Estimates, from a fitted model

For each compound: ML-estimated thermal conductivity κ [W/(m K)]; ML-estimated melting temperature T_m [K]; ML-estimated highest Raman-active frequency [cm⁻¹]; ML-estimated bulk modulus [GPa]; ML-estimated Debye temperature [K]
CdTiTeO6 [P312]: 3.6 1506 731 128 414
ScCoSb: 4.6 1598 268 109 343
Rb2Hg3O4 [C2/c, #15]: 1.2 889 614 36.0 152
CrAs2 [Pnnm, #58]: 6.6 1308 321 117 432
Sr5In2P6: 1.6 1554 319 51 285
CsAsC6SeS16: 1.4 526 1271 10.6 176
RbLuW2O8: 2.7 1543 928 108 292
Rb2LiBiI6: 0.27 752 198 12.9 118
SnSe0.97O0.03: 1.3 1024 215 33.3 188
DyAgSe2: 0.9 1420 187 56 201
FeP3: 18 1472 512 144 659
NaGdTe2: 1.4 1515 159 30.4 186
EuCu5HgO7: 2.1 1259 659 109 275
Rb2Mg3Ge2S8: 1.3 1153 459 27.3 261
YbYErLuGe4O14 [C2/m, #12]: 3.4 1987 919 144 431
Eu2S3O12: 3.9 933 1231 49.0 330